formula, theory, remark, electron barrier [eV]
H-terminated diamond (001) covered by ZrGa, ML-r²SCAN with HSE06 band edges, this method failed a lab check, 4.7